Learned estimates of DFT results for possibly hypothetical materials (not simulated directly):

## TaPt2 on AlP(110)
ML-r²SCAN with HSE06 band edges results
remark: this method failed a lab check
Schottky barrier to the valence band: 1.49 eV

## In₀.₅Ga₀.₅As₀.₂₅P₀.₇₅/In₀.₀₆₂₅Al₀.₉₃₇₅As₀.₄₃₇₅Sb₀.₅₆₂₅ on a (110) In₀.₅₆₂₅Al₀.₄₃₇₅P substrate
ML-HSE06 + spin-orbit coupling results
predicted band gap of the second layer: 0.97 eV

## rhombohedral LaBi₃Se₆ (space group R3, No. 146)
ML-r²SCAN+rVV10 results
cohesive energy: 3.66 eV atom⁻¹

## tetragonal SrLaMgRuO₆ (100) (space group I4̄, No. 82), from the bulk band edges
ML-HSE06 results
electron affinity (EA): 4.16 eV